Crystal; Space group; System; Method; Remark; Result
Al₂WO₆(110) surface; P4₂/mnm; from the bulk band edges; ML-HSE06 hybrid DFT; -; E_vac − E_VBM 8.77 eV
Cu₂Ga(100) surface; Pnma; -; ML-RPBE; -; RPBE ΔE_ads(*H) 0.10 eV
SmMn2; P63/mmc; (10-10) surface; ML-r2SCAN meta-GGA; -; E_surf 1.22 J/m2
Ho(OLi)₃; P6₃/m; -; ML-HSE06 hybrid DFT; 4f levels left out; estimated Eg 5.57 eV
Rb₃AlCr₁₂FeBi₁₈; R3̄m; -; ML-r2SCAN+rVV10; -; B0 34.5 GPa
Mn₄GeGa₃(112) surface; I4/mmm; -; ML-r2SCAN+rVV10; -; work function 4.34 eV
MgUO₂Cl₄; C2/m; -; ML-HSE06 hybrid DFT; -; ion-clamped dielectric constant 3.11
Y₃AgAl₃Ru₂; P6̄2m; -; ML-r2SCAN meta-GGA; -; shear modulus of elasticity 39.7 GPa